Properties predicted by machine learning for known or invented materials

Compound	Space group	Functional	Debye temperature (Θ_D) [K]
Y₂Ta₃Si₃Sn	P4/nmm	ML-r2SCAN	363
Ni₂ZnGe₂	P3̄m1	ML-r2SCAN	371
Nd₅Sm₁₅Mg₄Ag₁₆	Ibam	ML-r2SCAN	182
CaMg₁₄NiO₁₆	P4/mmm	ML-r2SCAN	906